These calculated values have been blurred a little, so none is exact

4H-silicon carbide, F–B defect pair (F$_{\mathrm{i}}$–B$_{\mathrm{Si}}$) | approximate hybrid DFT (HSE06) (remark: B_Si–F_i can rearrange into a lower defect) | binding energy (> 0 is attractive) for (B$_{\mathrm{Si}}$-F$_{\mathrm{i}}$)$^{0}$ from B$_{\mathrm{Si}}^{1-}$ + F$_{\mathrm{i}}^{1+}$ 1.82 eV
low quartz (silicon dioxide), vacancy–B defect pair (V$_{\mathrm{O}}$–B$_{\mathrm{Si}}$) | approximate hybrid DFT (HSE06) | binding energy (> 0 is attractive) for (B$_{\mathrm{Si}}$-V$_{\mathrm{O}}$)$^{1+}$ from B$_{\mathrm{Si}}^{1-}$ + V$_{\mathrm{O}}^{2+}$ 5.24 eV
2H-aluminum nitride, Ga–Be defect pair (Ga$_{\mathrm{Al}}$–Be$_{\mathrm{Al}}$) | approximate hybrid DFT (HSE06) | binding energy (> 0 is attractive) for (Be$_{\mathrm{Al}}$-Ga$_{\mathrm{Al}}$)$^{0}$ from Be$_{\mathrm{Al}}^{0}$ + Ga$_{\mathrm{Al}}^{0}$ -0.16 eV
rhombohedral lanthanum aluminum oxide, missing La atom (V$_{\mathrm{La}}$) | approximate hybrid DFT (HSE06) | (1+/0) defect level above the top of the valence band 0.46 eV
zircon-type ZrSiO$_4$ (I4$_1$/amd), diffusion of interstitial Ta, charge state +5 | approximate hybrid DFT (HSE06) | ΔE$_m$ ([0 0 1] direction) 2.05 eV
wurtzite gallium(III) nitride (P6$_3$mc), N–O defect pair (N$_{\mathrm{i}}$–O$_{\mathrm{N}}$) | approximate hybrid DFT (HSE06) (remark: O_N–N_i(-2) has rearranged away from the named sites) | binding energy (> 0 is attractive) for (O$_{\mathrm{N}}$-N$_{\mathrm{i}}$)$^{2-}$ from O$_{\mathrm{N}}^{1+}$ + N$_{\mathrm{i}}^{1-}$ + 2 e⁻ 2.08 eV
h-boron nitride (P6$_3$/mmc), C–C defect pair (C$_{\mathrm{N}}$–C$_{\mathrm{N}}$) | approximate hybrid DFT (HSE06) | binding energy (> 0 is attractive) for (C$_{\mathrm{N}}$-C$_{\mathrm{N}}$)$^{1+}$ from C$_{\mathrm{N}}^{0}$ + C$_{\mathrm{N}}^{1+}$ 0.35 eV
alpha-aluminium oxide, Ge–Ga defect pair (Ge$_{\mathrm{Al}}$–Ga$_{\mathrm{Al}}$) | approximate hybrid DFT (HSE06) | binding energy (> 0 is attractive) for neutral defects 0.22 eV
wurtzite zinc(II) oxide, Zn–N defect pair (Zn$_{\mathrm{i}}$–N$_{\mathrm{O}}$) | approximate hybrid DFT (HSE06) | binding energy (> 0 is attractive) for E$_F$ at midgap 1.82 eV
zinc-blende GaAs (F-43m), N on As's site next to a vacancy of As | approximate hybrid DFT (HSE06) (remark: N_As–v_As(-3) can rearrange into a lower defect; N_As–v_As can rearrange into a lower defect; at or just beyond a band edge in HSE06) | (1-/3-) defect level below the bottom of the conduction band -0.18 eV
2H-molybdenum(IV) sulfide, Se–O defect pair (Se$_{\mathrm{S}}$–O$_{\mathrm{S}}$) | approximate hybrid DFT (HSE06) | binding energy (> 0 is attractive) for E$_F$ at midgap 0.31 eV
zinc-blende SiGe (F$\bar{4}$3m), Sn–P defect pair (Sn$_{\mathrm{Ge}}$–P$_{\mathrm{Si}}$), an ordered alloy | approximate hybrid DFT (HSE06) (remark: P_Si–Sn_Ge(+1) can rearrange into a lower defect; P_Si(+1) can rearrange into a lower defect; Sn_Ge(0) can rearrange into a lower defect) | binding energy (> 0 is attractive) for (P$_{\mathrm{Si}}$-Sn$_{\mathrm{Ge}}$)$^{1+}$ from P$_{\mathrm{Si}}^{1+}$ + Sn$_{\mathrm{Ge}}^{0}$ -0.16 eV
m-hafnium dioxide, N–Ba defect pair (N$_{\mathrm{O}}$–Ba$_{\mathrm{Hf}}$) | approximate hybrid DFT (HSE06) (remark: Ba_Hf–N_O(0) has rearranged away from the named sites; the host may rearrange around Ba_Hf–N_O(0); the host may rearrange around Ba_Hf(0)) | binding energy (> 0 is attractive) for neutral defects 2.6 eV
orthorhombic yttrium trifluoride (Pnma), diffusion of interstitial Li, charge state +1 | approximate hybrid DFT (HSE06) | ΔE$_m$ ([0 1 0] direction) 1.16 eV
anatase TiO2 (I41/amd), F on O's site next to a vacancy of Ti | approximate hybrid DFT (HSE06) (remark: the host may rearrange around F_O–v_Ti(0); the host may rearrange around v_Ti(0)) | binding energy (> 0 is attractive) for neutral defects 2.02 eV
tetragonal strontium titanium oxide, vacancy–Na defect pair (V$_{\mathrm{O}}$–Na$_{\mathrm{Sr}}$) | approximate hybrid DFT (HSE06) (remark: sensitive to the host's soft mode; the perfect host can distort, which the reference lacks) | binding energy (> 0 is attractive) for neutral defects 3.52 eV
beta-silicon nitride, B–B defect pair (B$_{\mathrm{Si}}$–B$_{\mathrm{Si}}$) | approximate hybrid DFT (HSE06) (remark: the host may rearrange around B_Si–B_Si(+1)) | binding energy (> 0 is attractive) for (B$_{\mathrm{Si}}$-B$_{\mathrm{Si}}$)$^{1+}$ from B$_{\mathrm{Si}}^{0}$ + B$_{\mathrm{Si}}^{0}$ + h⁺ 1.77 eV
rutile stannic oxide, Zn–Sb defect pair (Zn$_{\mathrm{Sn}}$–Sb$_{\mathrm{Sn}}$) | approximate hybrid DFT (HSE06) | binding energy (> 0 is attractive) for neutral defects 2.2 eV
SnO (P4/nmm), B migration by the interstitial mechanism, tetragonal, charge +1 | approximate DFT (r2SCAN) (remark: r2SCAN's barrier changed by +0.57 eV from the smaller supercell to the larger, so it may not be converged in the cell's size) | migration energy barrier E$_m$ parallel to the (0 0 1) plane 2.13 eV
2H-tungsten disulphide (P6$_3$/mmc), C–C defect pair (C$_{\mathrm{S}}$–C$_{\mathrm{S}}$) | approximate hybrid DFT (HSE06) | binding energy (> 0 is attractive) for E$_F$ at the CBM 0.71 eV
diamond cubic silicon (Fd$\bar{3}$m), Sn–N defect pair (Sn$_{\mathrm{Si}}$–N$_{\mathrm{Si}}$) | approximate hybrid DFT (HSE06) | (0/1-) defect level above the top of the valence band 1.2 eV
cubic yttrium(III) oxide (Ia$\bar{3}$), H–Ca defect pair (H$_{\mathrm{i}}$–Ca$_{\mathrm{Y}}$) | approximate hybrid DFT (HSE06) | (0/2-) defect level above the top of the valence band 4.08 eV
bixbyite indium sesquioxide (Ia$\bar{3}$), diffusion of In-site Ti via In vacancies, charge state -2 | approximate hybrid DFT (HSE06) (remark: The lowest form's or the saddle's largest moves, in the smaller cell and then in HSE06, add up to over 0.8 Å, so HSE06's value is less sure) | migration barrier for 3D percolation 2.5 eV
monoclinic zirconium oxide, F–Cl defect pair (F$_{\mathrm{i}}$–Cl$_{\mathrm{O}}$) | approximate hybrid DFT (HSE06) (remark: F_i(+1) can rearrange into a lower defect; F_i can rearrange into a lower defect) | binding energy (> 0 is attractive) for (Cl$_{\mathrm{O}}$-F$_{\mathrm{i}}$)$^{2+}$ from Cl$_{\mathrm{O}}^{1+}$ + F$_{\mathrm{i}}^{1+}$ 1.96 eV
β-gallia, Si–F defect pair (Si$_{\mathrm{Ga}}$–F$_{\mathrm{O}}$) | approximate hybrid DFT (HSE06) | binding energy (> 0 is attractive) for Fermi level at the host's own trapped hole's level -0.55 eV
bixbyite scandium(III) oxide, Zr–N defect pair (Zr$_{\mathrm{Sc}}$–N$_{\mathrm{O}}$) | approximate hybrid DFT (HSE06) | binding energy (> 0 is attractive) for (N$_{\mathrm{O}}$-Zr$_{\mathrm{Sc}}$)$^{1+}$ from N$_{\mathrm{O}}^{0}$ + Zr$_{\mathrm{Sc}}^{1+}$ -0.23 eV
HfZrO$_4$ (HZO) (Pc), Sr–La defect pair (Sr$_{\mathrm{Hf}}$–La$_{\mathrm{Zr}}$), an ordered alloy | approximate hybrid DFT (HSE06) | binding energy (> 0 is attractive) for (La$_{\mathrm{Zr}}$-Sr$_{\mathrm{Hf}}$)$^{3-}$ from La$_{\mathrm{Zr}}^{1-}$ + Sr$_{\mathrm{Hf}}^{2-}$ -0.46 eV
cubic diamond (carbon), N–Ge defect pair (N$_{\mathrm{C}}$–Ge$_{\mathrm{C}}$) | approximate hybrid DFT (HSE06) | (0/1-) defect level above the top of the valence band 4.53 eV
MgO (Fm-3m), Sc on Mg's site next to interstitial H | approximate hybrid DFT (HSE06) (remark: at or just beyond a band edge in HSE06) | (0/1-) defect level below the bottom of the conduction band -0.26 eV
Si$_2$N$_2$O (disilicon dinitride oxide) (Cmc2$_1$), O–O defect pair (O$_{\mathrm{N}}$–O$_{\mathrm{N}}$) | approximate hybrid DFT (HSE06) | binding energy (> 0 is attractive) for (O$_{\mathrm{N}}$-O$_{\mathrm{N}}$)$^{2+}$ from O$_{\mathrm{N}}^{1+}$ + O$_{\mathrm{N}}^{1+}$ -1.11 eV
zinc-blende boron arsenide (F$\bar{4}$3m), diffusion of B-site Ca via B vacancies, charge state -4 | approximate DFT (r2SCAN) (remark: The guest and the vacancy have formal charges of one sign, so they may repel, and be kept together only by the definition; The r2SCAN search in 216 sites also met a path whose top is at only about 3.2 eV) | migration barrier for 3D percolation 3.71 eV
wurtzite beryllia (P6$_3$mc), diffusion of Be-site Ti via Be vacancies, charge state 0 | approximate hybrid DFT (HSE06) | migration energy barrier E$_m$ parallel to the (0 0 1) plane 2.02 eV